Rough figures, taken from calculations and perturbed at random

## rutile GeO2 in P42/mnm, H interstitial and substitutional As on the Ge site on neighbouring sites
approximate HSE06 results
binding energy (positive if they attract) (between neutral defects): 1.1 eV

## zinc-blende SiGe, C at a site normally held by Si in the first coordination shell of P occupying one Si site, an ordered alloy
approximate HSE06 results
remark: C_Si–P_Si(+1) can rearrange into a lower defect; C_Si(0) can rearrange into a lower defect; P_Si(+1) can rearrange into a lower defect
neutral binding energy: -0.22 eV

## Hf0.5Zr0.5O2 in hafnia's polar orthorhombic form, with Hf and Zr in alternate (001) planes, Mg on the Hf site paired with N at an O site
approximate HSE06 results
energy released by the reaction Mg_Hf(-2) + N_O(+4) → Mg_Hf–N_O(+2): 3.07 eV

## silicon, single Ge atom replacing Si with an extra Cr atom between lattice sites as its nearest neighbour
approximate HSE06 results
pair binding energy at total charge +1: 0.14 eV

## germanium, silicon substituting for germanium beside substitutional carbon on the germanium sublattice
approximate HSE06 results
fixed-charge binding energy (q = 0): 0.39 eV

## wurtzite GaN, B on Ga's site next to Ca on Ga's site
approximate HSE06 results
binding energy of the -1 complex: 0.1 eV

## 3C-SiC, Al on Si's site next to P on Si's site
approximate HSE06 results
remark: Al_Si(0) may not be converged
neutral complex dissociation energy: 3.14 eV

## hafnon, HfSiO4, H interstitial next to an extra H atom between lattice sites
approximate HSE06 results
energy gain upon H_i(-1) + H_i(-1) → H_i–H_i(-2): -0.1 eV